Rough figures, taken from calculations and perturbed at random

zinc-blende GaSb [F-43m], Be on Ga's site next to interstitial H by approximate HSE06 → pair binding energy for neutral pair from neutral constituents (isolated defects minus complex) 1.31 eV
HfO2 [Pca21, #29], La substituting for Hf paired with Sr substituting for Hf by approximate HSE06 → transition level (-1/-3) below Ec 4.25 eV